Machine-learning estimates, not calculations

Within ML-predicted r²SCAN+rVV10, a Mo (110) coating on LaGaO3 (010) (orthorhombic perovskite structure) (remark: this method failed a lab check: a work of adhesion's change between two substrates) is found to have an ideal work of separation (W_sep) of 2.9 J m-2.
Within ML-predicted r²SCAN+rVV10, a hexagonal Cd (0001)/hexagonal Tc (0001) stack is found to have a separation work of 2.4 J m-2.
Within ML-predicted r²SCAN+rVV10, Ag(111) on KBr(110) (rock salt structure) (remark: this method failed a lab check: a work of adhesion's change between two substrates) is found to have an ideal work of separation (W_sep) of 0.4 J m-2.
a Sr (111) coating on LaScO3 (100) (orthorhombic perovskite structure) was studied in ML-predicted r²SCAN+rVV10 (remark: this method failed a lab check: a work of adhesion's change between two substrates), where its ideal work of separation (W_sep) equals 0.8 J m-2.
Within ML-predicted r²SCAN+rVV10, a hexagonal Ru2B3 (10-10)/cubic Ni (110) stack is found to have a separation work of 4.1 J m-2.
a tetragonal Nb21S8 (110)/cubic Rh (111) stack was studied in ML-predicted r²SCAN+rVV10, where its separation work equals 5.2 J m-2.
a cubic Ir (100)/orthorhombic SrTa2O6 (001) stack was studied in ML-predicted r²SCAN+rVV10 (remark: this method failed a lab check: work of separation), where its separation work equals 1.5 J m-2.
a hexagonal Zn (10-10)/rhombohedral TeO3 (01-12) stack was studied in ML-predicted r²SCAN+rVV10 (remark: this method failed a lab check: work of separation), where its separation work equals 3.3 J m-2.
a tetragonal YB4 (100)/cubic GaAs (111)B stack was studied in ML-predicted r²SCAN+rVV10 (remark: this method failed a lab check: work of separation), where its separation work equals 2.4 J m-2.
an orthorhombic AlO2H (100)/orthorhombic CaBr2 (010) stack was studied in ML-predicted r²SCAN+rVV10, where its separation work equals 0.5 J m-2.
a tetragonal CaCrO4 (100)/hexagonal CaAgAs (0001) stack was studied in ML-predicted r²SCAN+rVV10, where its separation work equals 1 J m-2.
a cubic HfIr3 (111)/tetragonal Mo5Si3 (110) stack was studied in ML-predicted r²SCAN+rVV10, where its separation work equals 5.1 J m-2.
a tetragonal CaMoO4 (001)/orthorhombic NaMgF3 (101) stack was studied in ML-predicted r²SCAN+rVV10, where its separation work equals 1.2 J m-2.
Within ML-predicted r²SCAN+rVV10, a rhombohedral Y6WO12 (01-12)/tetragonal MnF2 (100) stack is found to have a separation work of 1.1 J m-2.
an orthorhombic TiB (001)/tetragonal Ba3TiS5 (001) stack was studied in ML-predicted r²SCAN+rVV10 (remark: this method failed a lab check: work of separation), where its separation work equals 1.7 J m-2.
Within ML-predicted r²SCAN+rVV10, a cubic ScPt3 (111)/tetragonal CuAl2 (110) stack is found to have a separation work of 3.9 J m-2.
C2/m TiO(20-1) on I4/mmm ZrH2(101) was studied in ML-predicted r²SCAN+rVV10, where its separation work equals 2 J m-2.
an orthorhombic Pd3S (001)/rhombohedral NaInS2 (10-14) stack was studied in ML-predicted r²SCAN+rVV10 (remark: this method failed a lab check: work of separation), where its separation work equals 1.3 J m-2.
Within ML-predicted r²SCAN+rVV10, a tetragonal CaMoO4 (101)/orthorhombic SrCaGe (001) stack is found to have a separation work of 0.9 J m-2.
an orthorhombic CrSBr (001)/rhombohedral InBO3 (10-11) stack was studied in ML-predicted r²SCAN+rVV10, where its separation work equals 0.3 J m-2.
a trigonal Ti3O (0001)/cubic PtSn2 (111) stack was studied in ML-predicted r²SCAN+rVV10, where its separation work equals 2.8 J m-2.
Within ML-predicted r²SCAN+rVV10, Li(110) on TiSi2(111) (C54 structure) (remark: this method has passed no lab check, and failed one on pairs that react) is found to have an ideal work of separation (W_sep) of 1.8 J m-2.
a cubic V (110)/cubic ZnGa2O4 (110) stack was studied in ML-predicted r²SCAN+rVV10 (remark: this method failed a lab check: work of separation), where its separation work equals 3.5 J m-2.
Within ML-predicted r²SCAN+rVV10, a tetragonal BaO2 (110)/cubic NaBr (100) stack is found to have a separation work of 0.4 J m-2.